- Sr2Ni2In2N [C2/m]: ML-DFT-r2SCAN imaginary part of the dielectric constant due to interband transitions at 3 eV 7.7
- Ti4NSe5 [#12]: ML-DFT-r2SCAN imaginary part of the dielectric constant due to interband transitions at 3 eV 8
- CaMn2Ga2 [P4/nmm]: ML-DFT-r2SCAN imaginary part of the dielectric constant due to interband transitions at 3 eV 11
- Sc2PSe [#166]: ML-DFT-r2SCAN imaginary part of the dielectric constant due to interband transitions at 3 eV 8
- Sc2Cu2Ga3Al [Cm]: ML-DFT-r2SCAN imaginary part of the dielectric constant due to interband transitions at 3 eV 16
- La3YNb4Bi4 [#189]: ML-DFT-r2SCAN imaginary part of the dielectric constant due to interband transitions at 3 eV 15
- Pt5Te [#123]: ML-DFT-r2SCAN imaginary part of the dielectric constant due to interband transitions at 3 eV 14
- Sc3Ru3GeIn2 [#189]: ML-DFT-r2SCAN imaginary part of the dielectric constant due to interband transitions at 3 eV 17